Surrogate-model predictions

hexagonal La2O3 (P-3m1), As on O's site next to Te on O's site by surrogate HSE => complex binding energy ((As_O-Te_O)^••••• formed from As_O^••• + Te_O^••, energy cost of separating the pair) 1.42 eV
4H-silicon carbide (P63mc), Bi_Si–N_i pair by surrogate HSE => complex binding energy ((Bi_Si-N_i)^• formed from Bi_Si^• + N_i^×, energy cost of separating the pair) -0.09 eV
wurtzite AlN (P63mc), Cl on N's site next to Sc on Al's site by estimated HSE => complex binding energy ((Cl_N-Sc_Al)^• formed from Cl_N^• + Sc_Al^×, energy cost of separating the pair) 0.5 eV
monoclinic zirconium dioxide, Be_Zr–Si_Zr pair by ML-HSE => complex binding energy (neutral pair from neutral constituents, energy cost of separating the pair) 1.12 eV
α-aluminum oxide (R-3c), Ta_Al–V_Al pair by ML-HSE => complex binding energy (neutral pair from neutral constituents, energy cost of separating the pair) 9.94 eV
GaSb (gallium antimonide), Te_Sb–Fe_i pair by surrogate HSE => complex binding energy (neutral pair from neutral constituents, energy cost of separating the pair) 0.1 eV
InP (indium(III) phosphide), Nb_In–Li_i pair by estimated HSE => complex binding energy ((Nb_In-Li_i)^•• formed from Nb_In^• + Li_i^•, energy cost of separating the pair) -0.25 eV
CdTe (cadmium telluride), P_Te–O_i pair by surrogate HSE => complex binding energy ((P_Te-O_i)^• formed from P_Te^• + O_i^×, energy cost of separating the pair) 0.9 eV
monoclinic hafnia, Ti_Hf–Mn_i pair by ML-predicted HSE => complex binding energy ((Ti_Hf-Mn_i)′′′ formed from Ti_Hf′′ + Mn_i′, energy cost of separating the pair) 0.03 eV
anatase titania (I41/amd), Ge_Ti–Hf_Ti pair by surrogate HSE => complex binding energy ((Ge_Ti-Hf_Ti)^× formed from Ge_Ti^× + Hf_Ti^×, energy cost of separating the pair) -0.01 eV
β-Ga2O3 (C2/m), K on Ga's site next to interstitial H by ML-estimated HSE => complex binding energy ((K_Ga-H_i)′ formed from K_Ga′′ + H_i^•, energy cost of separating the pair) 1.41 eV
beta-Si3N4 (P63/m), B on Si's site next to Sr on Si's site by estimated HSE => complex binding energy ((B_Si-Sr_Si)′ formed from B_Si′ + Sr_Si^×, energy cost of separating the pair) 1.27 eV
alpha-quartz silicon dioxide, S_O–Sc_Si pair by ML-estimated HSE => complex binding energy ((S_O-Sc_Si)′ formed from S_O^× + Sc_Si′, energy cost of separating the pair) 0.35 eV
2H-WSe2 (P63/mmc), Li on W's site next to Ti on W's site by ML-HSE => complex binding energy ((Li_W-Ti_W)′ formed from Li_W^× + Ti_W′, energy cost of separating the pair) 0.9 eV
ZnO (zinc(II) oxide), F_O–P_O pair by surrogate HSE => complex binding energy (neutral pair from neutral constituents, energy cost of separating the pair) 1.66 eV
GaN (gallium(III) nitride), Cu_Ga–Ti_Ga pair by ML-predicted HSE => complex binding energy ((Cu_Ga-Ti_Ga)^• formed from Cu_Ga^× + Ti_Ga^•, energy cost of separating the pair) 0.21 eV
hexagonal boron nitride, Cd_B–Cu_i pair by ML-predicted HSE => complex binding energy (neutral pair from neutral constituents, energy cost of separating the pair) 4.63 eV
bixbyite In2O3 (Ia-3), Mn on In's site next to a vacancy of O by estimated HSE => complex binding energy ((Mn_In-V_O)^•• formed from Mn_In^× + V_O^••, energy cost of separating the pair) 0.37 eV
rutile germania, S_O–Sr_Ge pair by surrogate HSE => complex binding energy ((S_O-Sr_Ge)^× formed from S_O^× + Sr_Ge^×, energy cost of separating the pair) 1.77 eV
zinc-blende GaAs (F-43m), Li on Ga's site next to interstitial Li by ML-HSE => complex binding energy (neutral pair from neutral constituents, energy cost of separating the pair) 1.96 eV
diamond-cubic Ge (Fd-3m), La on Ge's site next to interstitial Li by ML-estimated HSE => complex binding energy (neutral pair from neutral constituents, energy cost of separating the pair) 1.1 eV
Si2N2O (Cmc21), Cl on N's site next to interstitial H by ML-HSE => complex binding energy (p-type limit, EF = Ev, energy cost of separating the pair) -1.06 eV
MgO (magnesia), Al_Mg–F_i pair by ML-predicted HSE => complex binding energy ((Al_Mg-F_i)^• formed from Al_Mg^• + F_i^×, energy cost of separating the pair) 0.13 eV
diamond cubic Si (Fd-3m), Te on Si's site next to interstitial Co by estimated HSE => complex binding energy (EF = Ev + Eg/2, energy cost of separating the pair) -0.15 eV
CaF2 (Fm-3m), Mg on Ca's site next to Mo on Ca's site by ML-predicted HSE => complex binding energy ((Mg_Ca-Mo_Ca)′′′ formed from Mg_Ca′ + Mo_Ca′′, energy cost of separating the pair) 0.2 eV
InGaZnO4 (IGZO) (P2/m), Al_Zn–Be_i pair, ordered alloy structure by surrogate HSE => complex binding energy (EF = Ev + Eg/2, energy cost of separating the pair) -0.86 eV
C (Fd-3m), Ga on C's site next to interstitial Cr by estimated HSE => complex binding energy (neutral pair from neutral constituents, energy cost of separating the pair) 5.09 eV
GaP (gallium(III) phosphide), Li_Ga–V_Ga pair by ML-estimated HSE => complex binding energy (n-type limit, EF = Ec, energy cost of separating the pair) -1.99 eV
HfSiO4 (I41/amd), Ga on Hf's site next to Y on Hf's site by estimated HSE => complex binding energy (neutral pair from neutral constituents, energy cost of separating the pair) 0.7 eV